Neural-network predictions (not first-principles results):

B1 Cs1 O2 (P6₃/mmc) by ML-r²SCAN → density ρ 3.91 g/cm^3
Cd1 Mg2 S3 (Fdd2) by ML-r²SCAN → electron polaron mass 0.299 mₑ
BiGeSe (C2/m) by ML-r2SCAN+rVV10 → F_vib including zero-point energy at 298 K -55 meV atom⁻¹
Ba1 Ni1 O8 Ta2 (P3̄) by ML-r2SCAN+U → V/N 13.4 Å^3/atom
Ga1 In1 Zn1 (Aem2) by ML-r²SCAN → absorption cross section per unit volume of a small sphere in water from 700 to 1350 nm 1.34 μm²/μm³
VSc2W4As4 (Pm) by ML-r²SCAN → plasma frequency along the direction where it is lowest 1.47 eV
Ti3RhCu2 (P-3m1) by ML-r²SCAN → interband imaginary permittivity ε″ at 0.75 eV 65
Ni1 Pt4 Ru7 V5 (Pmmm) by ML-r²SCAN → ρ·λ 11.3 ×10⁻¹⁶ Ω m²
U2Nb3Zn3B8Ru8 (Pm) by ML-r²SCAN → mean sound velocity vm 3.89 km s⁻¹
Bi₂Al₄O₉ (001) [Pbam]/NdOBr (001) [P4/nmm] interface by ML-r2SCAN+rVV10 → minimum atom–atom distance between film and substrate 3.24 angstrom
Hg1 Mg1 S2 (Cm) by ML-r²SCAN → F_vib including zero-point energy at 1000 K -404 meV atom⁻¹
Al1 Ba4 In6 Mg4 Nb1 Sc4 (Pmmn) by ML-r²SCAN → width of the photon-energy range with hyperbolic dispersion 0.000 eV